Estimates, from a fitted model

# ML-estimated κ_L [W/(m K)]; ML-estimated formation energy [eV/atom]; ML-estimated Debye temperature θ_D [K]; ML-estimated thermal conductivity k [W/(m K)]
CoSiC, 26.9 -0.17 663 32.1
EuGdO3, 3.32 -3.62 374 3.81
Bi₂Zn₂Ba, 1.54 -0.49 182 1.48
Sr₂Be₂As₇Si, 2.54 -0.59 312 1.93
CdCu, 3.18 -0.04 231 167
Ni₂SbSe₂, 4.17 -0.35 225 14.4
Mn₀.₈₈Ni₂.₀₁Sb₀.₉₆As₀.₀₄, 2.10 -0.28 227 16.1
Sm0.69Zr1.31Sb, 5.9 -0.94 246 9.9
NiHo₂Ge₂, 4.15 -0.88 319 11.2
Al₀.₇₅La₀.₂₅PtBN, 8.5 -0.92 363 11.6
Ce5Bi3Br, 1.88 -1.18 163 0.96
GaGeTe₃, 1.37 -0.27 181 1.04
Mo₅As₁.₈B₁.₂, 8.5 -0.28 443 16.3
Eu₀.₉₆Ru₀.₄Fe₃.₆Sb₁₁.₉₄, 1.49 -0.22 276 1.52
Nb0.85Co0.99Fe0.01Sb, 4.29 -0.34 364 7.5
In₁.₈₅Cu₀.₆₄Se₂.₃₆, 2.98 -0.53 204 2.33